Approximate values from a learned model for known or invented materials (not calculations):

Within ML-r²SCAN, ZnSF in I4/mmm is found to have a mean electron mass of 0.49 electron masses. Cs5K4MnFe7Cl32 in C2/m was studied in ML-r²SCAN+U+rVV10, where its mean electron mass equals 28 electron masses. Lu4ScN5 in I4/m was studied in ML-r²SCAN, where its mean electron mass equals 0.228 electron masses. Ag3Pb2Cl7 in Cm was studied in ML-r²SCAN+rVV10, where its mean electron mass equals 1.00 electron masses. Within ML-r²SCAN, without spin-orbit coupling, over all directions, SnGe3S8 in P3221 is found to have a mean electron mass of 0.54 electron masses. Within ML-r²SCAN+rVV10, Rb3NbTeS3 in Pnma is found to have a mean electron mass of 2.27 electron masses. Within ML-r²SCAN, NaY2F7 in R-3m is found to have a mean electron mass of 0.74 electron masses. Within ML-r²SCAN, PrIrH6 in R-3m is found to have a mean electron mass of 0.56 electron masses. Within ML-r²SCAN, CsAgSnF6 in P312 is found to have a mean electron mass of 0.65 electron masses. Cs3VSe4 in P-421c was studied in ML-r²SCAN, where its mean electron mass equals 2.69 electron masses. Within ML-r²SCAN+rVV10, C10H24N2NiO6 in C2 is found to have a mean electron mass of 29 electron masses. Within ML-r²SCAN+rVV10, Cd3In8H2Cl20 in P-1 is found to have a mean electron mass of 1.31 electron masses.